Machine-learning estimates, not calculations

| Formula | Functional | Remark | Work of separation [J/m²] |
|---|---|---|---|
| P-6m2 WC(11-20) on R-3m KPrS2(10-14) | ML-estimated r2SCAN+rVV10 | this method failed a lab check: work of separation | 1.27 |
| I4/m Ti₅Se₄ (110)/R-3m NaScO₂ (10-14) stack | ML-estimated r2SCAN+rVV10 | this method failed a lab check: work of separation | 0.59 |
| Cmce Ga(100) on Imm2 Cu2SnTe3(101) | ML-estimated r2SCAN+rVV10 | - | 0.95 |
| Fm-3m LaSb (100)/Pnma PdSi (111) stack | ML-estimated r2SCAN+rVV10 | - | 1.61 |
| P6/mmm LaZn₅ (0001)/I4/mcm Hf₂Si (001) stack | ML-estimated r2SCAN+rVV10 | - | 3.45 |
| Fd-3m HfW₂ (111)/P2₁/m Pt₆Si₅ (001) stack | ML-estimated r2SCAN+rVV10 | - | 5.21 |
| R-3m Sb (0001)/Pnma BeAl₂O₄ (100) stack | ML-estimated r2SCAN+rVV10 | this method failed a lab check: work of separation | 0.51 |
| Pm-3m Ba₃SnO (110)/P2₁/c LaTaO₄ (001) stack | ML-estimated r2SCAN+rVV10 | this method failed a lab check: work of separation | 1.09 |
| P6₃/mcm Y₅Si₃ (10-10)/P6₃/mmc TaS₂ (0001) stack | ML-estimated r2SCAN+rVV10 | - | 2.71 |
| P3₁21 BeF₂ (01-11)/P-4m2 HgCdTe₂ (100) [zincblende (110)] stack | ML-estimated r2SCAN+rVV10 | - | 0.57 |
| NiAl (110)/litharge-type SnO (001) interface | ML-estimated r2SCAN+rVV10 | this method failed a lab check: a work of adhesion's change between two substrates | 0.94 |
| R-3m RbLuSe₂ (10-14)/R-3m CaGa₂As₂ (10-14) stack | ML-estimated r2SCAN+rVV10 | - | 0.95 |
| Fm-3m Pd (110)/Pm-3m Ca₃BiN (110) stack | ML-estimated r2SCAN+rVV10 | this method failed a lab check: work of separation | 2.57 |
| P-421m BaSe3(100) on R-3m Sb2Te2Se(0001) | ML-estimated r2SCAN+rVV10 | - | 0.32 |
| P-3m1 La₂O₃ (0001)/C2/c YNbO₄ (010) stack | ML-estimated r2SCAN+rVV10 | - | 1.43 |
| Pm-3m Ca₃PN (110)/Pnma SrHfO₃ (001) stack | ML-estimated r2SCAN+rVV10 | - | 0.83 |
| F-43m NiMnSb (111)/P2₁/c MoO₂ (010) stack | ML-estimated r2SCAN+rVV10 | - | 2.17 |
| Fm-3m Ag (100)/P4mm BaTiO₃ (110) stack | ML-estimated r2SCAN+rVV10 | this method failed a lab check: work of separation | 0.79 |
| P63/mmc Nb2GaC(0001) on R3c ZnSnO3(11-20) | ML-estimated r2SCAN+rVV10 | this method failed a lab check: work of separation | 4.2 |
| R32 Ni3Se2(11-20) on Pmc21 AlInN2(100) [wurtzite (11-20)] | ML-estimated r2SCAN+rVV10 | this method failed a lab check: work of separation | 2.58 |
| P-6m2 ZrTe (11-20)/C2/m Ni₃Sn₄ (20-1) stack | ML-estimated r2SCAN+rVV10 | - | 1.9 |
| P6/mmm YB2(10-11) on Pm-3m NdCd(111) | ML-estimated r2SCAN+rVV10 | - | 2.18 |
| I4/mcm Ta₂Si (101)/P4/mbm Hf₃Ge₂ (111) stack | ML-estimated r2SCAN+rVV10 | - | 3.6 |
| Fm-3m Ca (111)/C2/c NdNbO₄ (22-1) stack | ML-estimated r2SCAN+rVV10 | this method failed a lab check: work of separation | 1.73 |